Approximate values from a learned model for materials that may not exist (not simulated directly)

According to ML-DFT-r2SCAN, the (11-20) surface plane of TiRhCo [#164] has a workfunction of 4.5 eV.

According to ML-DFT-r2SCAN, the (010) surface of K3Au7 [Cmmm] has an E_surf of 0.5 J/m².

According to an ML model of the study of adsorption in HSE06 (starting from r2SCAN+rVV10's structures), the (10-1) surface plane of Ta2O9 [#2] has a ΔE_ads(CO) at the HSE06 level of -0.5 eV.

At the ML-DFT-HSE06 level, YAl3N4 [#8] shows an electronic contribution to the dielectric constant of 4.8.

At the ML-DFT-r2SCAN level, WIr on CdS(10-10) shows an interfacial energy σ of 1.4 J/m².

At the ML-r2SCAN+U level, TeS3O8 [C2/m] (remark: without LO-TO splitting) shows a maximum zone-center phonon frequency (no LO-TO splitting) of 1268 cm⁻¹.

At the ML-DFT-r2SCAN level, Ca3ZrTiCd3O14 [#122] shows a predicted band gap of 2.8 eV.

According to ML-r2SCAN and HSE06, K2SrV2O4F6 [#62] has a static dielectric constant κ of 8.

According to ML-r2SCAN+rVV10, R-3c PrAlO3(10-11)/Fddd RuAl2(111) (remark: this method failed a lab check) has a work of separation (WoS) of 1.7 J/m².

According to ML-r2SCAN+rVV10, Fddd Ag2SeO4(011) on F-43m ScPtSb(110) (remark: this method failed a lab check) has a work of separation (WoS) of 2.1 J/m².

At the ML-r2SCAN+rVV10 level, Pd3Se [#63] shows a plasma frequency of 3.1 eV.

According to ML-DFT-r2SCAN, ScPt on AlSb(001) has an interfacial energy σ of 0.4 J/m².

At the ML-r2SCAN+rVV10 level, P63/mmc Co(10-10)/C2/m BiSe2(100) (remark: this method failed a lab check) shows a work of separation (WoS) of 2.3 J/m².

According to ML-r2SCAN+rVV10 with HSE06 band edges, the C2/m As2Te3(001)/R-3m YOF(0001) interface has a valence band offset of As2Te3 with respect to YOF of 2.6 eV.

At the ML-DFT-r2SCAN level, the a-ZrO2–MoGa interface (remark: a learned potential made the glass) shows an unrelaxed work of separation of 1.0 J/m².

At the ML-HSE06+D3 level, Y2SnTe4 [P4/mmm] shows a predicted band gap of 0.0 eV.